# Approximate values from a learned model for real and hypothetical materials (not simulated directly)

Sc3AgC [Pm-3m], Ag and Sc on each other's sites, charge: 0
functional: ML-DFT (r2SCAN)
close anti-site pair energy: 2.73 eV